Ba2LuZrHO5 [Amm2, No. 38]
functional: ML-DFT (r2SCAN)
optical dielectric constant: 4.25

Mn2BiO2(VO4) [Cmcm, No. 63]
functional: ML-hybrid DFT (HSE06)
optical dielectric constant: 4.37

indium(III) fluoride (InF3) [Pm-3m, No. 221]
functional: ML-hybrid DFT (HSE06)
optical dielectric constant: 1.98

aluminum uranium oxide Al2UO6 [P-31m, No. 162]
functional: ML-DFT (r2SCAN)
optical dielectric constant: 4.85

Ca2Ti2Si2Se5S5 [C2/c, No. 15]
functional: ML-hybrid DFT (HSE06)
optical dielectric constant: 7.34

La3AgGeS7 [P6_3, No. 173]
functional: ML-DFT (r2SCAN)
optical dielectric constant: 6.72

mercury aluminum selenide HgAl2Se4 [I-4, No. 82]
functional: ML-hybrid DFT (HSE06)
optical dielectric constant: 6.15

Cu3AuS2 [R32]
functional: ML-DFT (r2SCAN)
optical dielectric constant: 8.6

Nb2VO3F9 [P212121]
functional: ML-r2SCAN and r2SCAN+rVV10
optical dielectric constant: 2.77

ZnC20N2F28 [P-1, No. 2]
functional: ML-DFT (r2SCAN)
r2SCAN high-frequency relative permittivity: 2.21

cesium metaborate (CsBO2) [P4_12_12, No. 92]
functional: ML-hybrid DFT (HSE06)
optical dielectric constant: 2.50

MgSbSe [P213]
functional: ML-DFT (r2SCAN)
optical dielectric constant: 9.8

C10H8Br2CdI2N2 [P2_1/c, No. 14]
functional: ML-DFT (r2SCAN)
optical dielectric constant: 3.33

Li4ZnNi3(PO4)4 [Pm, No. 6]
functional: ML-HSE06, on the structure from r2SCAN+U
optical dielectric constant: 2.87

Bi3TiSbO9 [P21]
functional: ML-hybrid DFT (HSE06)
optical dielectric constant: 5.21

NaAlVO4F [C2/c, No. 15]
functional: ML-DFT (r2SCAN)
r2SCAN high-frequency relative permittivity: 3.14

lithium zinc nitride Li13Zn4N7 [R-3m, No. 166]
functional: ML-DFT (r2SCAN)
optical dielectric constant: 5.24

Cd3MgO4 [Pmn21]
functional: ML-hybrid DFT (HSE06)
optical dielectric constant: 3.99

Li5Al3Ga2Si5O20 [P-1, No. 2]
functional: ML-hybrid DFT (HSE06)
optical dielectric constant: 2.65

BaP4Se2 [Pnma, No. 62]
functional: ML-r2SCAN and r2SCAN+rVV10
optical dielectric constant: 7.48

calcium pyroantimonate (Ca2Sb2O7) [Fd-3m, No. 227]
functional: ML-DFT (r2SCAN)
r2SCAN high-frequency relative permittivity: 3.89

ZnFeSi2O6 [C2/c, No. 15]
functional: ML-HSE06, on the structure from r2SCAN+U
optical dielectric constant: 2.96

Ca2ZrTi(BO3)4 [R-3]
functional: ML-HSE06, on the structure from r2SCAN
electronic contribution to the relative permittivity at the HSE06 level: 3.35

K2S [Fm-3m]
functional: ML-DFT (r2SCAN)
r2SCAN high-frequency relative permittivity: 2.92